Crystal & Symmetry & Case & Method & Remark & Result \\
\hline
In$_{0.125}$Al$_{0.125}$Ga$_{0.75}$As–AlAs$_{1-x}$P$_{x}$ (x = 0.5) heterointerface on a (001) AlAs$_{0.75}$P$_{0.25}$ substrate & - & - & ML-HSE06 + SOC & this method failed a lab check & ΔE$_{v}$ (In$_{0.125}$Al$_{0.125}$Ga$_{0.75}$As relative to AlAs$_{0.5}$P$_{0.5}$) 0.81 eV \\
Ti3MnBe2O10 & Immm & (011) surface & ML-r2SCAN & - & E$_{vac}$ − E$_{VBM}$ 7.24 eV \\
Hf$_{2}$MnN$_{4}$(210) surface & Fd-3m & - & ML-r2SCAN & - & E$_{surf}$ 1.76 J m⁻² \\
Gd$_{3}$SiSn(110) surface & Cmmm & - & ML-r2SCAN & - & work function Φ 3.32 eV \\
SrZrO$_{3}$–Ba$_{x}$Sr$_{1-x}$HfO$_{3}$ (x = 0.5) heterointerface on a (001) PbHfO$_{3}$ substrate & - & - & an ML model of a dielectric-dependent hybrid + SOC & this method failed a lab check & ΔE$_{c}$ (Ba$_{0.5}$Sr$_{0.5}$HfO$_{3}$ relative to SrZrO$_{3}$) 0.12 eV \\
amorphous Ta76Ge12Bi12 oxide & - & - & ML-r2SCAN+rVV10 & a learned potential made the glass & energy of formation -2.74 eV/atom \\
Sr2AgAs2 & P-6m2 & - & ML-r2SCAN & - & G-modulus 25.9 GPa \\
BNiPd$_{2}$ & Pnma & - & ML-r2SCAN & - & predicted energy gap 0.00 eV \\
a-Ba–In–P–O (20.4 at.% Ba, 12.2 at.% In, 8.2 at.% P and 59.2 at.% O) & - & - & ML-r2SCAN+rVV10 & a learned potential made the glass & volumetric mass density 5.36 g/cm3 \\
Ir$_{3}$Te$_{4}$(100) surface & I-43m & - & an ML model of the study of adsorption in HSE06 (starting from r2SCAN's structures) & - & energy of adsorption of OH from the Heyd–Scuseria–Ernzerhof (HSE06) functional 0.65 eV \\
AsBi$_{2}$InSe$_{3}$ & P1 & - & ML-r2SCAN & - & G-modulus 13.8 GPa \\
AgK$_{5}$NiP$_{5}$ & Im-3 & Ni_P–P_Ni double antisite, charge: 0 & ML-r2SCAN & - & E$_{f}$ (close antisite pair) 1.82 eV \\
amorphous Si85Ti15 oxide & - & - & an ML model of a learned potential & - & volumetric mass density 2.28 g/cm3 \\
a-Si–Sc–Ta–O–N (27.8 at.% Si, 6.9 at.% Sc, 1.4 at.% Ta, 52.4 at.% O and 11.5 at.% N) & - & - & ML-r2SCAN & a learned potential made the glass & ΔE$_{f}$ -2.65 eV/atom \\
HgScCl3 & #148 & - & ML-r2SCAN+rVV10 & - & predicted energy gap 1.22 eV \\
Si$_{2}$ThY & P4/mmm & - & ML-r2SCAN & - & resistivity ρ at 300 K 30.0 micro-ohm cm \\
Ca$_{2}$MgO$_{3}$ & P-3m1 & Cl dopant on an O site & ML-HSE06 & further charges may be stable & (+/0) charge transition level above the VBM 5.70 eV \\
Ac2La4Pd3S15 & Cc & - & ML-r2SCAN and r2SCAN+rVV10 & - & optical dielectric constant 9.1 \\
a-Al–La–Si–O (29.4 at.% Al, 8.7 at.% La, 1.6 at.% Si and 60.3 at.% O) & - & - & ML-r2SCAN & a learned potential made the glass & ΔE$_{f}$ -3.27 eV/atom \\
CaNi$_{4}$Te & F-43m & - & ML-r2SCAN & - & ħω_p 2.54 eV \\
NaMo2O2Cl6 & C2/m & (40-3) surface & ML-PBEsol & - & work function Φ 5.91 eV \\
Nb$_{2}$S$_{5}$(111) surface & C2/c & - & ML-r2SCAN+rVV10 & - & E$_{vac}$ − E$_{VBM}$ 5.74 eV \\
As$_{4}$Ir$_{2}$MnS$_{5}$ & P1 & - & ML-r2SCAN and HSE06 & - & low-frequency dielectric constant 16.7 \\
YIr on Cd2SeTe(110) & - & - & ML-r2SCAN & - & interface energy -0.53 J m⁻² \\